Estimates, from a fitted model

Columns: ML-estimated lattice constant c [Å]; ML-estimated highest zone-center phonon frequency [cm⁻¹]; ML-estimated formation enthalpy [eV/atom]; ML-estimated mean atomic volume [Å³]; ML-estimated Debye temperature [K]
LaAu₀.₉₄₇Sb₁.₉₆Ge₀.₀₄ (P4/nmm, #129) = 11.17 147 -0.82 25.8 220
TiCuGeSb (P4/nmm, #129) = 8.65 274 -0.41 17.15 350
Y₂CrCuS₆ (R-3, #148) = 14.69 379 -1.51 19.59 310
SmAlPd (P-62m, #189) = 4.240 276 -0.87 20.4 230
LiScSe₂ (R-3m, #166) = 18.02 323 -1.80 20.8 300
Sr₃As₂Se₈ (R-3c, #167) = 11.56 289 -1.11 27.8 200
Ni3Bi5Cl12 (R-3c) = 20.31 301 -0.86 25.7 160
CdGeN₂ (R-3m, #166) = 12.98 804 -0.05 13.04 450
La3ZrSi5 (P63/mcm) = 7.47 397 -0.84 22.3 360
Y0.95La0.05SiAu (P63mc) = 8.29 307 -0.84 20.3 300
La1.2Sr2.7IrS5.145O2.205 (R-3m) = 20.29 589 -2.10 20.8 260
Mg₃FeH₃O₃F₃ (P6₃/m, #176) = 8.99 1906 -2.45 9.30 570
HoTa₆S₈ (R-3, #148) = 12.10 412 -1.23 18.35 290
Ce₄Al₇Si₅ (I4/mmm, #139) = 14.86 406 -0.58 20.1 390
Fe2.85Os0.15P (I-4) = 4.266 433 -0.34 11.59 400
ScAlSrO₄ (R-3m, #166) = 18.01 768 -3.60 12.02 590
GdOsMo₄ (P6/mmm, #191) = 5.61 300 -0.05 17.39 310
Pr₂CI₂ (P-3m1, #164) = 13.49 446 -1.19 30.8 170
TmFe₆Ge₆ (P6/mmm, #191) = 7.73 334 -0.28 13.91 440
CuHfOP (P4/nmm, #129) = 9.23 542 -1.79 13.40 350
KLiTeH₆O₆ (P31c, #159) = 8.02 2474 -1.31 10.82 330
Sr₂Co₀.₁₅Ta₀.₈₅O₄ (I4/mmm, #139) = 15.19 786 -3.20 14.42 400
Fe2S3 (R-3) = 8.50 408 -0.53 15.77 400
GaZrPt4Al2 (P-6m2) = 7.62 334 -0.96 15.66 270